According to ML-r2SCAN, Ce2Pt3Ir3B4 [P2/m] has an incompressibility of 222 GPa.